ML estimates for possibly hypothetical materials (not simulated directly).

ML-r2SCAN with HSE06 band edges gives substitutional manganese on the gallium site in Sc6Ga5AsO19 (P-1, #2) (in the growth that favours it most) (remark: further charges may be stable) a formation energy with Fermi level in mid gap of 0.5 eV.
ML-r2SCAN+rVV10 with HSE06 band edges gives an indium antisite on the silver site in AgInSeTe (Cc, #9) (remark: further charges may be stable) a transition level above valence band (+1/0) of 0.9 eV.
ML-DFT (r2SCAN) predicts that BaZn2O6 (P212121, #19) has an energy of formation of -1.2 eV/atom.
ML-DFT (r2SCAN) gives Sc3Ge2BiTe8 (C2/m, #12) an energy of formation of -0.8 eV/atom.
ML-DFT (r2SCAN) predicts that In12Ga8Pd5Pt10 (I4/mcm) has an energy of formation of -0.6 eV/atom.
ML-DFT (r2SCAN) gives amorphous Ta35Si32Al33 oxide (remark: a learned potential made the glass) a formation energy of -3.0 eV/atom.
ML-DFT (r2SCAN) predicts that Sc2NiGa8 (P4/mmm, #123) has a shear modulus of 46 GPa.
ML-DFT (r2SCAN) gives a-(In2O3)0.379(La2O3)0.25(SnO2)0.276(P2O5)0.095 (remark: a learned potential made the glass) a static dielectric constant of 17.
ML-r2SCAN+rVV10 with HSE06 band edges predicts that the strontium sulfide (100)/copper tantalum telluride (100) heterojunction has a valence offset (film less substrate) of -0.7 eV.
ML-DFT (r2SCAN) gives MgSeS3 (P63) an electronic permittivity of 5.7.
ML-r2SCAN+rVV10 predicts that amorphous Mg58Zr19Se23 (remark: a learned potential made the glass) has a formation energy of -0.5 eV/atom.
ML-DFT (r2SCAN) gives Pd2CaAg (Pnma, #62) a shear modulus of 31 GPa.
ML-DFT (r2SCAN) predicts that a platinum dialuminide contact to germanium(111) has an interface energy of 0.8 J/m².
ML-r2SCAN+rVV10 predicts that TiMn3RuP4 (Pnma) has an energy of formation of -0.7 eV/atom.
ML-r2SCAN+rVV10 predicts that K2Sb6Se9 (P-31m) has a bulk modulus of 30 GPa.
ML-r2SCAN+rVV10 predicts that a-(ZrO2)0.716(Y2O3)0.136(HfO2)0.148 (remark: a learned potential made the glass) has a Young's modulus of 136 GPa.